Machine-learning estimates, not calculations

zinc blende GaAs in F-43m, No. 216, substitutional Mg impurity at the Ga site adjacent to a substitutional P impurity at the As site (Mg_Ga–P_As); ML-estimated HSE06 hybrid DFT; binding energy (positive if they attract) (Mg_Ga(-1) + P_As(0) → Mg_Ga–P_As(-1)) 0.19 eV
monoclinic HfO2, F interstitial defect adjacent to a N interstitial defect (F_i–N_i); ML-HSE06 hybrid DFT; binding energy (positive if they attract) (F_i(0) + N_i(+3) → F_i–N_i(+3)) 0.87 eV